Surrogate-model predictions

compound  theory  remark  work of separation [J/m^2]
film of hexagonal Ru(10-10) on hexagonal SrPd5(10-10)  surrogate r²SCAN+rVV10  -  4.21
Fm-3m HoS(100) on Pm-3m SrMg(100)  surrogate r²SCAN+rVV10  -  1.02
film of rhombohedral As(0001) on NiAs-type RhTe(10-10)  surrogate r²SCAN+rVV10  -  0.38
P63/mmc Hf(10-10) on Fd-3m LiGa(100)  surrogate r²SCAN+rVV10  -  2.47
film of hexagonal TiB2(10-12) on hexagonal LaGa2(0001)  surrogate r²SCAN+rVV10  -  2.9
film of rhombohedral Sb(0001) on tetragonal Mo2B(101)  surrogate r²SCAN+rVV10  -  2.47
CuPd(110) in contact with TiSi-terminated Ti5Si3(10−11)  surrogate r²SCAN+rVV10  this method has passed no lab check, and failed one on pairs that react  3.78
film of cubic TaN(100) on tetragonal Mn2Au(110)  surrogate r²SCAN+rVV10  -  2.23